Estimates, from a fitted model

Columns: ML-estimated fundamental band gap [eV]; ML-estimated highest phonon frequency [cm⁻¹]; ML-estimated average volume per atom [Å³]; ML-estimated Debye temperature [K]
Rb3InAs2 0.90, 200, 37, 152
MoI2.55Br0.45 1.73, 250, 34, 120
Dy2S12Te3 1.67, 410, 25, 202
Sn0.99Ge0.01SiSe3 1.85, 510, 26, 179
Y0.05In0.95PO4 5.01, 1200, 12.1, 468
I6PbRb4 3.24, 110, 46, 103
BiCs4F3Se7 1.32, 370, 32, 141
BiSeBr0.95I0.05 1.49, 200, 29, 135